Neural-network predictions for known or invented materials (not first-principles results)

Calculations on WO(VO4) (space group P212121) with ML-r2SCAN+U shifted to the HSE06 gap yield an ideal solar cell efficiency η (thickness L = 0.5 μm, direct absorption) of 19.4 %.
Calculations on PbLa2S4 (space group I-42d) with ML-r2SCAN shifted to the HSE06 gap with spin–orbit coupling yield an ideal solar cell efficiency η (thickness L = 0.5 μm, direct absorption) of 8.8 %.
Calculations on Na3BiNp2Se6 (space group P21/c) with ML-r2SCAN shifted to the HSE06 gap yield an ideal solar cell efficiency η (thickness L = 0.5 μm, direct absorption) of 21.3 %.
With ML-r2SCAN+rVV10 shifted to the HSE06 gap, we obtain for K4Bi2Se5 (space group Cm) an ideal solar cell efficiency η (thickness L = 0.5 μm, direct absorption) of 15.8 %.
Calculations on Ca2Ga5O9Br (space group Pnn2) with ML-r2SCAN shifted to the HSE06 gap yield an ideal solar cell efficiency η (thickness L = 0.5 μm, direct absorption) of 0.0 %.
Calculations on C28H24N2O2S (space group C2) with ML-r2SCAN+rVV10 shifted to the HSE06 gap yield an ideal solar cell efficiency η (thickness L = 0.5 μm, direct absorption) of 0.3 %.
Calculations on Mg(NO3)2 (space group Pmn21) with ML-r2SCAN+U shifted to the HSE06 gap yield an ideal solar cell efficiency η (thickness L = 0.5 μm, direct absorption) of 0.0 %.
Calculations on Cs2LiPBr6 (space group P21/c) with ML-r2SCAN+rVV10 shifted to the HSE06 gap yield an ideal solar cell efficiency η (thickness L = 0.5 μm, direct absorption) of 2.3 %.